Hf(0001) on a Bi₂TeO₅(100) substrate by ML-r2SCAN+rVV10 with HSE06 band edges (remark: this method failed a lab check) -> electron injection barrier 1.20 eV
AlP/AlₓGa₁₋ₓP (x = 0.125) (substrate: Al₀.₀₆₂₅Ga₀.₉₃₇₅P(001)) by ML-HSE06 + spin-orbit coupling (remark: this method failed a lab check) -> conduction band lineup (second layer measured from the first layer) 0.54 eV
Sc5CSe2 [Pbam], Se and C on each other's sites, charge: 0 by ML-r2SCAN -> site-exchange energy for two neighboring atoms 1.80 eV
YNb3O6 [R-3c], at 300 K by ML-r2SCAN -> lattice thermal conductivity κ_l in the absence of isotopic disorder 23.3 W/(m K)